Estimated by a model fitted to DFT

surrogate r²SCAN+rVV10 run on Ba(110)/CaF2(110) stack (remark: this method failed a lab check: a work of adhesion's change between two substrates) finished: work of separation = 0.4 J/m²
surrogate r²SCAN+rVV10 run on V(110)/PtCoO2(01−12) stack (remark: this method has passed no lab check, and failed one on pairs that react) finished: work of separation = 4.6 J/m²
surrogate r²SCAN+rVV10 run on Ga(010)/V-terminated VB2(0001) stack (remark: this method has passed no lab check, and failed one on pairs that react) finished: work of separation = 4 J/m²
surrogate r²SCAN+rVV10 run on orthorhombic V6Si5(010) on α-Al(111) finished: work of separation = 3.1 J/m²
surrogate r²SCAN+rVV10 run on CrB-type NiB(110) on orthorhombic Ru5Si3(110) finished: work of separation = 4.3 J/m²
surrogate r²SCAN+rVV10 run on cubic NiMnSb(100) on cubic TaC(100) finished: work of separation = 2.4 J/m²
surrogate r²SCAN+rVV10 run on P4/mbm Ta3B2(111) on Pm-3m TbZn(100) finished: work of separation = 3.8 J/m²
surrogate r²SCAN+rVV10 run on orthorhombic SrSnO3(001) on cubic GaAs(110) finished: work of separation = 1.4 J/m²